# Properties predicted by machine learning

Ni2Gd2Cl (P-6m2, no. 187)
functional: ML-HSE06
predicted energy band gap: 0.00 eV

AuRhFe(210) surface (Pnma, no. 62)
functional: ML-r2SCAN
workfunction: 4.87 eV

a-N-Si-H (31 at.% Si and 19 at.% H, balance N, 1.985 g/cm3)
functional: ML-r2SCAN
remark: a learned potential made the glass
ε(0): 5.63

PdSnLi3NaO6 (P21/c, no. 14)
functional: ML-r2SCAN
shear modulus G: 64 GPa

cubic YMg(110)/tetragonal SrGa4(101) interface
functional: ML-r2SCAN+rVV10
remark: this method failed a lab check
separation work: 2.15 J m⁻²

BaGe7P12 (R-3, no. 148), at 300 K
functional: ML-r2SCAN
monoisotopic lattice thermal conductivity: 3.3 W/(m·K)

Mg6Rb3Ge3Sb5P2 (P21/c, no. 14)
functional: ML-HSE06
predicted energy band gap: 1.21 eV

a-Ga0.28Te0.3Se0.42
functional: ML-r2SCAN+rVV10
remark: a learned potential made the glass
ΔE_form: -0.34 eV atom⁻¹